Surrogate-model predictions

| Crystal | Space group | System | Theory | Migration barrier [eV] |
|---|---|---|---|---|
| zinc-blende cadmium(II) telluride | F4̄3m | Snᵢ diffusion, net charge +4 | ML-predicted r²SCAN | 1.37 |